These calculated values have been blurred a little, so none is exact

Calculations on C replacing O paired with C replacing O in c-In₂O₃ with approximate HSE06 (remark: a level of C_O–C_O may be missing) yield a (+4/+2) level's depth below the conduction band minimum of 1.56 eV.
Calculations on C replacing O paired with Sr replacing Hf in m-HfO₂ with approximate HSE06 (remark: the host may rearrange around C_O–Sr_Hf(+1)) yield a (+1/-1) level relative to the valence band maximum of 2.96 eV.
With approximate HSE06, we obtain for Si replacing Hf paired with an O self-interstitial in ordered Hf₀.₅Zr₀.₅O₂ in Pc (an ordered alloy) an association energy for Si_Hf⁰ + Oᵢ⁰ ⇌ (Si_Hf–Oᵢ)⁰ (> 0 is attractive) of 1.18 eV.
Calculations on F replacing O paired with N replacing O in θ-Al₂O₃ in C2/m with approximate HSE06 yield a (0/-2) level relative to the valence band maximum of 6.65 eV.
Calculations on O replacing F paired with a Ca vacancy in CaF₂ in Fm3̄m with approximate HSE06 (remark: O_F–v_Ca(+1) can rearrange into a lower defect; the host may rearrange around O_F–v_Ca(+1); O_F–v_Ca can rearrange into a lower defect) yield a (+2/+1) level relative to the valence band maximum of 0.62 eV.
With approximate HSE06, we obtain for Nb replacing Zr paired with a Zr vacancy in monoclinic ZrO₂ (remark: v_Zr can rearrange into a lower defect) an association energy for Nb_Zr⁰ + V_Zr⁻⁴ ⇌ (Nb_Zr–V_Zr)⁻⁴ (> 0 is attractive) of 0.68 eV.
Calculations on Al on Ga's site next to Li on Ga's site in wurtzite GaN in P63mc with approximate HSE06 yield an association energy for Al_Ga⁰ + Li_Ga⁻¹ ⇌ (Al_Ga–Li_Ga)⁻¹ (> 0 is attractive) of 0.09 eV.
Calculations on Be replacing Ga paired with Be replacing Ga in GaAs with approximate HSE06 yield an association energy for Fermi energy at mid-gap (> 0 is attractive) of -0.3 eV.
With approximate r²SCAN, we obtain for F diffusing interstitially in bulk 2H-MoS₂ (q=-1) (remark: r2SCAN's barrier changed by -0.11 eV from the smaller supercell to the larger, so it may not be converged in the cell's size) an Em in the (0 0 1) plane of 1.43 eV.
Calculations on an interstitial H atom paired with an interstitial H atom in cubic diamond (C) with approximate HSE06 yield an association energy for Hᵢ⁰ + Hᵢ⁰ ⇌ (Hᵢ–Hᵢ)⁰ (> 0 is attractive) of 2.49 eV.
With approximate HSE06, we obtain for B replacing C paired with S replacing C in 4H-SiC an association energy for B_C⁻¹ + S_C⁺² ⇌ (B_C–S_C)⁺¹ (> 0 is attractive) of 0.82 eV.
Calculations on S replacing O paired with an interstitial Na atom in α-quartz SiO₂ with approximate HSE06 (remark: S_O–Na_i(+3) may not be converged; the host may rearrange around S_O–Na_i(+3)) yield a (+3/0) level's depth below the conduction band minimum of 5.59 eV.
With approximate HSE06, we obtain for a substitutional Al impurity paired with a substitutional S impurity in Si an association energy for Al_Si⁻¹ + S_Si⁺² ⇌ (Al_Si–S_Si)⁺¹ (> 0 is attractive) of 1.44 eV.
With approximate HSE06, we obtain for Si replacing La paired with an O vacancy in hexagonal La₂O₃ in P3̄m1 (remark: the host may rearrange around Si_La–v_O(-3)) a (-2/-3) level's depth below the conduction band minimum of 0.31 eV.
With approximate HSE06, we obtain for Zn replacing Ga paired with an In vacancy in CuAu-type In₀.₅Ga₀.₅As (an ordered alloy) (remark: Zn_Ga–v_In(0) can rearrange into a lower defect; the host may rearrange around Zn_Ga–v_In(0); the host may rearrange around Zn_Ga–v_In(-2); at or just beyond a band edge in HSE06) a (0/-2) level relative to the valence band maximum of 0.4 eV.
With approximate r²SCAN, we obtain for vacancy-mediated S diffusion on the N sublattice in zinc blende BN (q=+2) a 3D migration barrier of 7.36 eV.
Calculations on Be replacing In paired with S replacing P in InP with approximate HSE06 yield an association energy for Be_In⁻¹ + S_P⁺¹ ⇌ (Be_In–S_P)⁰ (> 0 is attractive) of 0.33 eV.
Calculations on C on O's site next to interstitial Ga in β-Ga2O3 in C2/m with approximate HSE06 yield an association energy for Fermi energy at the conduction band edge (> 0 is attractive) of 2.52 eV.
Calculations on Br diffusing interstitially in ordered crystalline InGaZnO₄ (q=+1) with approximate r²SCAN yield a ΔEm ([0 1 0] direction) of 1.25 eV.
With approximate HSE06, we obtain for P replacing Ge paired with P replacing Si in zinc blende Si₀.₅Ge₀.₅ (an ordered alloy) (remark: P_Ge–P_Si can rearrange into a lower defect) a (+1/0) level relative to the valence band maximum of 0.16 eV.
With approximate HSE06, we obtain for Cu replacing Zn paired with Na replacing Zn in ZnO (remark: a level of Na_Zn may be missing) an association energy for Cu_Zn⁰ + Na_Zn⁻¹ ⇌ (Cu_Zn–Na_Zn)⁻¹ (> 0 is attractive) of 0.47 eV.
With approximate HSE06, we obtain for F replacing O paired with an O self-interstitial in cubic Y₂O₃ (remark: the host may rearrange around F_O–O_i(+1)) an association energy for F_O⁺¹ + Oᵢ⁰ ⇌ (F_O–Oᵢ)⁺¹ (> 0 is attractive) of -0.07 eV.
Calculations on Cl replacing Se paired with In replacing Zn in ZnSe with approximate HSE06 yield an association energy for Cl_Se⁺¹ + In_Zn⁺¹ ⇌ (Cl_Se–In_Zn)⁺² (> 0 is attractive) of -0.11 eV.
With approximate HSE06, we obtain for O migration by the vacancy mechanism in ZnS in F-43m (zinc-blende, on S's site, paired with a vacancy of S, charge +2) a 3D migration barrier of 1.89 eV.